IrRh2Zn (P21/m) by ML-r2SCAN meta-GGA -> Drude plasma frequency 4.0 eV
Cu2AuSn (F-43m) by ML-r2SCAN meta-GGA -> Drude plasma frequency 7.5 eV
YAg2P (P63/mmc) by ML-r2SCAN meta-GGA -> Drude plasma frequency 2.7 eV
Y5Cr2Sn2 (Cmce) by ML-r2SCAN meta-GGA -> Drude plasma frequency 1.6 eV
MnIrBi4 (P21212) by ML-r2SCAN meta-GGA -> Drude plasma frequency 2.6 eV
Cu6WRu5 (Cmmm) by ML-r2SCAN meta-GGA -> Drude plasma frequency 4.1 eV
Sn5Rh8Pb5 (Fmmm) by ML-r2SCAN meta-GGA -> Drude plasma frequency 3.1 eV
Cr5ZnIr6 (Immm) by ML-r2SCAN meta-GGA -> Drude plasma frequency 3.2 eV
TiY2Si6 (C222) by ML-r2SCAN meta-GGA -> Drude plasma frequency 4.2 eV
Y3In2GaCu2Au (R-3m) by ML-r2SCAN, from the Fermi surface -> average plasma frequency 3.3 eV
SbPtAl11 (P-6m2) by ML-r2SCAN meta-GGA -> Drude plasma frequency 6.5 eV
CaLa2Fe (P4mm) by ML-r2SCAN meta-GGA -> Drude plasma frequency 2.4 eV
Ti5Nb3S (P63/mcm) by ML-r2SCAN meta-GGA -> Drude plasma frequency 2.5 eV
La12In3Si2PPd6 (P-3m1) by ML-r2SCAN meta-GGA -> Drude plasma frequency 2.0 eV
Ba2Ca2Ge4Pt3Rh (Pmn21) by ML-r2SCAN meta-GGA -> Drude plasma frequency 3.3 eV
Co3Ge4 (C2/m) by ML-r2SCAN meta-GGA -> Drude plasma frequency 3.1 eV
Ca2BiSb (Cmmm) by ML-r2SCAN meta-GGA -> Drude plasma frequency 4.5 eV
Al2Bi10TePd14 (I4/mcm) by ML-r2SCAN meta-GGA -> Drude plasma frequency 3.4 eV
SrIr4Bi12 (Im-3) by ML-r2SCAN+rVV10 -> Drude plasma frequency 2.3 eV
La6HfAl14Zn5 (P1) by ML-r2SCAN meta-GGA -> Drude plasma frequency 2.3 eV
Ga2Fe6Si2Ge (Fm-3m) by ML-r2SCAN meta-GGA -> Drude plasma frequency 2.4 eV
CoPt2Ga4 (R-3m) by ML-r2SCAN meta-GGA -> Drude plasma frequency 4.7 eV
SrCuBI (P4/nmm) by ML-r2SCAN meta-GGA -> Drude plasma frequency 3.2 eV
Sr2SiGePd2 (P63/mmc) by ML-r2SCAN meta-GGA -> Drude plasma frequency 4.8 eV